According to ML-r2SCAN+rVV10 with HSE06 band edges, CuAu (101)/La-terminated La2SiO5 (010) has a Schottky barrier to the conduction band of 2.9 eV.

At the ML-r2SCAN+rVV10 with HSE06 band edges level, Ni (111)/BeO (10−10) shows a Schottky barrier to the conduction band of 5.4 eV.